A fitted model's guesses for real and hypothetical materials:

ML-DFT (r2SCAN) run on CuCa2(PO4)2 (space group P-1) finished: electron DOS effective mass = 16.0 m_0